Neural-network predictions for known or invented materials (not calculations).

[ML-r2SCAN] Ag2Ge2TeSeN2 [C2/c]: predicted VBM–CBM gap = 0.41 eV
[ML-r2SCAN] Na3LiIn8Ga6Tc18B4 [P1]: predicted VBM–CBM gap = 0.00 eV
[ML-r²SCAN+rVV10] Li2IBr·2H2O [Pmm2]: predicted VBM–CBM gap = 4.62 eV
[ML-r2SCAN] Sr2AlSbO5 [Pc]: predicted VBM–CBM gap = 3.52 eV